Estimates from a network trained on simulations for real and hypothetical materials (not first-principles results).

- PtRhSiAs in Pmn2₁, no. 31: ML-r2SCAN reflectance (λ = 450 nm) 48.2 %